Machine-learning estimates, not calculations

Q: What does ML-HSE06 give for O on Te's site next to interstitial N in zinc-blende CdTe?
A: The energy released by the reaction O_Te(0) + N_i(+1) → O_Te–N_i(+1) is 0.69 eV.

Task: estimate the estimated HSE06 result for an Y_Hf substitution beside a K_Hf substitution in HfZrO4 in Pc (an ordered alloy).
Answer: binding energy (positive if they attract) (K_Hf(+1) + Y_Hf(0) → K_Hf–Y_Hf(+1)) 0.27 eV